A fitted model's guesses for materials that may not exist.

ML-r²SCAN+rVV10 with HSE06 band edges run on orthorhombic Ru₂Si(100) on a rhombohedral Ba₂NF(101̄4) substrate (remark: this method failed a lab check) finished: ΦBn = 0.41 eV
ML-r²SCAN+rVV10 with HSE06 band edges run on fluorite-type DyH₂(111) on an orthorhombic BaSi₂O₅(100) substrate (remark: this method failed a lab check; 4f levels left out) finished: ΦBn = 2.13 eV
ML-r²SCAN+rVV10 with HSE06 band edges run on Fm-3m AcH2(110) on Fm-3m Mg2Sn(111) (remark: this method failed a lab check) finished: ΦBn = -0.18 eV
ML-r²SCAN+rVV10 with HSE06 band edges run on rhombohedral Bi₄Se₃(0001) on a tetragonal ZrO₂(001) substrate (remark: this method failed a lab check) finished: ΦBn = 1.36 eV
ML-r²SCAN+rVV10 with HSE06 band edges run on hexagonal Co(101̄0) on an antifluorite Na₂O(111) substrate (remark: this method failed a lab check) finished: ΦBn = 2.35 eV
ML-r²SCAN+rVV10 with HSE06 band edges run on cubic CoSi(100) on a tetragonal BaTiO₃(110) substrate (remark: this method failed a lab check) finished: ΦBn = 0.06 eV
ML-r²SCAN+rVV10 with HSE06 band edges run on NaCl-type NdSb(100) on a rhombohedral BaNiF₆(112̄0) substrate (remark: this method failed a lab check; 4f levels left out) finished: ΦBn = 0.45 eV
ML-r²SCAN+rVV10 with HSE06 band edges run on face-centered cubic Ag(100) on a hexagonal CuScO₂(112̄0) substrate (remark: this method failed a lab check) finished: ΦBn = 2.13 eV